Crystal & Space group & Method & Second-order elastic constant C12 [GPa] \\
\hline
Hg3S2Cl2 & I213 & ML-r²SCAN+rVV10 & 28 \\
intermetallic Co3Pd5 & Cmmm, #65 & ML-DFT (r2SCAN) & 151 \\
Rh14Pd8In2V7Ba & Amm2, #38 & ML-DFT (r2SCAN) & 118 \\
Al2CuRu2NiTi2 & P-4m2, #115 & ML-DFT (r2SCAN) & 93 \\
aluminum molybdenum oxide Al2Mo4O15 & P-1, #2 & ML-DFT (r2SCAN) & 31 \\
strontium iridium antimonide SrIr4Sb3 & P4/mmm, #123 & ML-DFT (r2SCAN) & 105 \\
intermetallic U3Cu2Zn4 & C2/m, #12 & ML-DFT (r2SCAN) & 63 \\
barium mercury tin selenide BaHgSnSe4 & Ama2, #40 & ML-r²SCAN+rVV10 and r²SCAN & 18 \\
Zr2Ni2As3 & C2/m & ML-DFT (r2SCAN) & 93 \\
TaSeI2 & C2 & ML-r²SCAN+rVV10 & 12 \\
RbTi3SbO9 & P-6c2 & ML-DFT (r2SCAN) & 78 \\
intermetallic CrMn2Ga & Fm-3m, #225 & ML-DFT (r2SCAN) & 85 \\